Estimates for ideal, clean interfaces

Compound; Theory; Work of separation [J/m²]
Pca21 ZrO2(100) on I-42m Cu2ZnGeS4(001); surrogate r2SCAN+rVV10; 0.98